Rough figures, taken from calculations and perturbed at random

Q: What does approximate HSE06 give for the Sn_Hf-Ta_Hf pair in monoclinic HfO2 (remark: some electrons of Sn_Hf–Ta_Hf(-3) may be the host's own)?
A: The charge-conserving binding energy for Sn_Hf(-2) + Ta_Hf(-1) → Sn_Hf–Ta_Hf(-3) is 0.25 eV.